Surrogate-model predictions

We ran ML-estimated r2SCAN+rVV10 on R$\bar{3}$m BaNiF$_{6}$(10$\bar{1}$0) covered by I222 Ag$_{2}$BaSnS$_{4}$(001) and found that its interfacial work of separation is 0.83 J m⁻².
When P4/nmm Ba$_{2}$OTe(001) covered by Fm$\bar{3}$m TaC(100) is calculated with ML-estimated r2SCAN+rVV10 (remark: this method failed a lab check: work of separation), the interfacial work of separation is 0.63 J m⁻².
We ran ML-estimated r2SCAN+rVV10 on P$\bar{6}$m2 GaSe(0001) covered by P$\bar{3}$m1 SiTe$_{2}$(01$\bar{1}$1) (remark: this method failed a lab check: work of separation) and found that its interfacial work of separation is 0.2 J m⁻².
We ran ML-estimated r2SCAN+rVV10 on Fd$\bar{3}$m Ge(100) covered by Fm$\bar{3}$m Pd(111) (remark: this method failed a lab check: work of separation) and found that its interfacial work of separation is 3.16 J m⁻².
When P6$_{3}$/mmc WSe$_{2}$(0001) covered by P$\bar{3}$m1 Sc$_{2}$C(0001) is calculated with ML-estimated r2SCAN+rVV10 (remark: this method failed a lab check: work of separation), the interfacial work of separation is 2.03 J m⁻².
When Pb(111) on Y2Si2O7(110) (thortveitite structure) is calculated with ML-estimated r2SCAN+rVV10 (remark: this method failed a lab check: a work of adhesion's change between two substrates), the interfacial work of separation is 0.46 J m⁻².
When P$\bar{3}$m1 Sc$_{2}$C(01$\bar{1}$1) covered by R$\bar{3}$m PdCoO$_{2}$(0001) is calculated with ML-estimated r2SCAN+rVV10, the interfacial work of separation is 5.45 J m⁻².
When I4/mcm Zr$_{2}$Ni(101) covered by Pm$\bar{3}$m NbO(100) is calculated with ML-estimated r2SCAN+rVV10, the interfacial work of separation is 3.31 J m⁻².
We ran ML-estimated r2SCAN+rVV10 on Fm-3m HfC(100) on I4/m Ga2Te5(100) (remark: this method failed a lab check: work of separation) and found that its interfacial work of separation is 0.6 J m⁻².
We ran ML-estimated r2SCAN+rVV10 on I$\bar{4}$2d ZnGeP$_{2}$(110) covered by Pnma CaTiO$_{3}$(100) and found that its interfacial work of separation is 1.21 J m⁻².
We ran ML-estimated r2SCAN+rVV10 on Cmcm ScGe(010) on Pna21 CdP2(010) (remark: this method failed a lab check: work of separation) and found that its interfacial work of separation is 1.12 J m⁻².
When Pm-3m ZrIr3(111) on R-3m B13C2(0001) is calculated with ML-estimated r2SCAN+rVV10, the interfacial work of separation is 5.73 J m⁻².
When P2$_{1}$/c Bi$_{2}$O$_{3}$(010) covered by Fm$\bar{3}$m Pt(100) is calculated with ML-estimated r2SCAN+rVV10 (remark: this method failed a lab check: work of separation), the interfacial work of separation is 1.1 J m⁻².
We ran ML-estimated r2SCAN+rVV10 on 6H SiC(0001)B covered by Pm$\bar{3}$m Ti$_{3}$AlC(111) (remark: this method failed a lab check: work of separation) and found that its interfacial work of separation is 5.8 J m⁻².
We ran ML-estimated r2SCAN+rVV10 on P$\bar{3}$m1 Nd$_{2}$O$_{3}$(0001) covered by R$\bar{3}$m Th$_{3}$N$_{4}$(0001) and found that its interfacial work of separation is 2.29 J m⁻².
We ran ML-estimated r2SCAN+rVV10 on R-3m B6O(01-12) on R-3m KLaO2(10-14) and found that its interfacial work of separation is 1.53 J m⁻².
We ran ML-estimated r2SCAN+rVV10 on R$\bar{3}$c LaAlO$_{3}$(10$\bar{1}$4) covered by R$\bar{3}$c PrAlO$_{3}$(11$\bar{2}$0) and found that its interfacial work of separation is 3.69 J m⁻².
We ran ML-estimated r2SCAN+rVV10 on Pnma CsPbBr$_{3}$(010) covered by P4/mmm Sr$_{2}$Nb$_{5}$O$_{9}$(001) (remark: this method failed a lab check: work of separation) and found that its interfacial work of separation is 0.95 J m⁻².
When Fm$\bar{3}$m Cu(111) covered by Pm$\bar{3}$n Mo$_{3}$Si(111) is calculated with ML-estimated r2SCAN+rVV10, the interfacial work of separation is 3.53 J m⁻².
When C2/m As$_{2}$Te$_{3}$(100) covered by R32 Ni$_{3}$S$_{2}$(10$\bar{1}$1) is calculated with ML-estimated r2SCAN+rVV10 (remark: this method failed a lab check: work of separation), the interfacial work of separation is 0.5 J m⁻².
We ran ML-estimated r2SCAN+rVV10 on Pnma ZrGe(001) on Pm-3m KMgH3(100) (remark: this method failed a lab check: work of separation) and found that its interfacial work of separation is 0.58 J m⁻².
We ran ML-estimated r2SCAN+rVV10 on F$\bar{4}$3m CdTe(111)A covered by Fm$\bar{3}$m Mg$_{2}$Sn(111) and found that its interfacial work of separation is 0.93 J m⁻².
When P4/nmm NaMgAs(101) covered by P6$_{3}$/m LaBr$_{3}$(10$\bar{1}$0) is calculated with ML-estimated r2SCAN+rVV10, the interfacial work of separation is 0.43 J m⁻².
When Cmcm CrB(010) covered by Fm$\bar{3}$m Ca(110) is calculated with ML-estimated r2SCAN+rVV10, the interfacial work of separation is 2.27 J m⁻².